README: all listed values are machine-learned estimates of what the stated method would give and should not be cited as calculations or measurements. Some random noise has been added.

In this work, the bulk-to-interface segregation energy for Pt (fcc) on Si(001) with Se occupying one Si site at the interface (remark: an idealized interface) at the ML-r2SCAN level is -1.8 eV.
Based on ML-r2SCAN, the dopant segregation energy (best interface site relative to the semiconductor interior, negative if the interface is preferred) for the amorphous Zn0.7Zr0.3O1.3/Si(001) heterointerface hosting interstitial Cu (remark: an idealized interface; a learned potential made the glass) is estimated at -1.2 eV.
Note on a single Ni interstitial at an interface site in the Ir2Si (Co2Si type)/Si(111) stack (remark: an idealized interface): bulk-to-interface segregation energy with ML-r2SCAN is -1.8 eV.
ML-HSE06 predicts the defect binding energy (pair and separate parts all uncharged, positive means bound) for a single S atom replacing Si in the first coordination shell of Ag on the Si sublattice in Si to be 2.07 eV.
For the Pb(001)-on-MnP-type NiSi(111) interface carrying an amount of O equivalent to 1.22 ML (remark: this method has passed no lab check, and failed one on pairs that react), we find the ML-r2SCAN+rVV10 work of separation (relaxed, with the impurity staying on whichever surface gives the lower energy) to be 0.6 J/m².
When a pair of adjacent defects in CeO2 (Fm-3m) comprising substitutional Cl on the O site and a single As atom replacing O is treated with ML-HSE06, the binding energy (separated minus paired, all defects neutral) is 2.5 eV.
The value we adopt for the ML-r2SCAN+rVV10 relaxed separation work of Ni(111) deposited over 8.7e14 N atoms per square centimetre on PtCoO2(01-12) (delafossite structure) (remark: this method has passed no lab check, and failed one on pairs that react) is about 2.01 J/m2.
Here the interfacial work of separation (both surfaces relaxed, impurity retained by the one that binds it more strongly) for the V(110)/fluorite-type PbF2(111) junction incorporating N at 0.60 monolayer coverage (remark: not checked against measurements) is given by ML-r2SCAN as 0.08 J/m².
ML-r2SCAN | the B interstitial at the interface between Re and Si(111) (remark: an idealized interface) | interfacial dopant segregation energy | -3.6 eV
What does ML-HSE06 give for the neutral-state binding energy of Li at a site normally held by Si paired with the Sc_Si substitutional defect at nearest-neighbour distance in SiGe (F-43m)? 2.4 eV.
According to ML-r2SCAN, the interfacial work of separation (both surfaces relaxed, impurity retained by the one that binds it more strongly) for In(101)/NbSi2(0001) (C40 structure) with 7.6e14 H atoms per square centimetre between film and substrate (remark: not checked against measurements) equals 1.0 J/m².
For a system consisting of N substituting for Si at an interface site in the Y2Au/Si(001) stack (remark: an idealized interface), the ML-r2SCAN dopant segregation energy (best interface site relative to the semiconductor interior, negative if the interface is preferred) is -3.9 eV.
In the case of a pair of adjacent defects in GaSb comprising substitutional H on the Sb site and substitutional P on the Ga site, the association energy (energy released on pairing, with all species neutral) from ML-HSE06 is about 1.90 eV.
According to ML-HSE06, the pairing energy (isolated neutral defects minus neutral pair, positive if bound) for C occupying one Ge site and a single Co interstitial in adjacent positions in the SiGe (F-43m) lattice equals 0.6 eV.
In this work, the binding energy (cost of moving the two defects far apart, all species neutral) for an extra Zn atom between lattice sites next to substitutional As on the Si site in SiGe, ordered as zinc blende (the real alloy is random) at the ML-HSE06 level is about 0.4 eV.
For the segregation energy (energy change on moving the dopant from inside the semiconductor to its most stable interface site) for the Hf/Si(110) heterointerface hosting interstitial Ni (remark: an idealized interface), the ML-r2SCAN value is -2.04 eV.
